Output of a DFT surrogate for known or invented materials.

When an O substitutional on Te in marcasite-type osmium ditelluride is calculated with ML-HSE06 (remark: further charges may be stable), the (-/0) defect level above the top of the valence band is 0.85 eV.